# Neural-network predictions for possibly hypothetical materials (not calculations)

ML-r2SCAN and r2SCAN+rVV10 predicts that Ba<sub>2</sub>Pb<sub>3</sub>SnS<sub>6</sub> [P3m1, No. 156] has a static k value of 56.7.
ML-r2SCAN+rVV10 gives Cd (0001) deposited on W<sub>5</sub>Si<sub>3</sub> (101) (remark: this method failed a lab check) a separation work of 1.97 J/m^2.
ML-r²SCAN predicts that the HfMo<sub>2</sub>/Si (111) contact, with F segregation has an interface energy of -0.83 J/m^2.
ML-r²SCAN gives a neutral N vacancy in InHf<sub>3</sub>N<sub>5</sub> [C2/m, No. 12] (N-rich limit) a formation enthalpy of 2.21 eV.
ML-r2SCAN and r2SCAN+rVV10 gives Ba<sub>20</sub>As<sub>7</sub>PO<sub>8</sub> [Pban, No. 50] a static k value of 30.9.
ML-r²SCAN gives a (0001)-oriented surface of Ga<sub>2</sub>MgRuO<sub>6</sub> [R-3, No. 148] (from the bulk band edges) an ionization energy of 4.44 eV.
ML-r²SCAN gives Sr5AlSn5Pd [P-1] a bulk elastic modulus of 40.4 GPa.
ML-r2SCAN and r2SCAN+rVV10 predicts that NaYMn<sub>3</sub>Rh<sub>6</sub>Se<sub>14</sub> [C2/m, No. 12] has an ε<sub>∞</sub> of 15.0.
ML-HSE gives Ba<sub>4</sub>Nd<sub>2</sub>Cu<sub>6</sub>O<sub>13</sub> [Fmmm, No. 69] (remark: 4f levels left out) a predicted energy band gap of 2.13 eV.
ML-r2SCAN+rVV10 gives amorphous Al<sub>0.58</sub>Hf<sub>0.36</sub>La<sub>0.06</sub>O<sub>x</sub>N<sub>y</sub> (N/(N+O) = 0.15) (remark: a learned potential made the glass) an energy of formation of -3.13 eV/atom.
ML-HSE06 + spin-orbit coupling predicts that In0.1875Al0.0625Ga0.75As/Al0.625Ga0.375As0.5625P0.4375 on InP(001) (remark: this method failed a lab check) has a conduction band offset E<sub>c</sub>(Al<sub>0.625</sub>Ga<sub>0.375</sub>As<sub>0.5625</sub>P<sub>0.4375</sub>) − E<sub>c</sub>(In<sub>0.1875</sub>Al<sub>0.0625</sub>Ga<sub>0.75</sub>As) of 0.37 eV.
ML-GGA-PBEsol predicts that Zn<sub>13</sub>Cu<sub>13</sub>Ge<sub>6</sub> [Pm-3m, No. 221] has a room-temperature resistivity of 13.9 μΩ cm.
ML-r²SCAN predicts that a (11-22)-oriented surface of Al<sub>2</sub>SeO<sub>6</sub> [P-31m, No. 162] has an ionization energy of 7.62 eV.
ML-r2SCAN+rVV10 predicts that Mg<sub>2</sub>Ge<sub>3</sub>O<sub>8</sub> [R-3m, No. 166] has a bulk elastic modulus of 160 GPa.
ML-r2SCAN with HSE06 band edges predicts that C substituting for As in Sn<sub>2</sub>Bi<sub>2</sub>AsPO<sub>12</sub> [R-3m, No. 166] (in the growth environment that most promotes this defect) (remark: further charges may be stable) has a midgap formation energy of 2.00 eV.
ML-r2SCAN+rVV10 gives Al (111) deposited on TiC (001) (remark: this method failed a lab check) a separation work of 2.14 J/m^2.
ML-r²SCAN predicts that O in Ni at 850 K has a free energy of grain boundary segregation of -1.27 eV.
ML-r2SCAN+rVV10 with HSE06 band edges gives V (110) deposited on SrO (001) an n-type barrier height of 0.69 eV.
ML-r2SCAN+rVV10 gives BL Ni<sub>2</sub>AsTe<sub>2</sub> (remark: this method failed a lab check) a work of adhesion (W<sub>ad</sub>) of 0.379 J/m^2.
ML-r²SCAN predicts that a (101)-oriented surface of Ti<sub>9</sub>O<sub>2</sub>N<sub>8</sub> [C2/m, No. 12] has a workfunction of 2.81 eV.
ML-r2SCAN+rVV10 with HSE06 band edges gives Ce (001) deposited on MgO (001) an n-type barrier height of 2.04 eV.
ML-r2SCAN+D4 predicts that calcium selenite [P222, No. 16] has a static k value of 8.7.
ML-r2SCAN+rVV10 gives Fd-3m Y2Ti2O7(110) on Fm-3m SrSe(100) (remark: this method failed a lab check) an ideal work of separation (W<sub>sep</sub>) of 0.58 J/m^2.
ML-r2SCAN+rVV10 predicts that amorphous Sb45Ge26Se29 (remark: a learned potential made the glass) has an energy of formation of 0.00 eV/atom.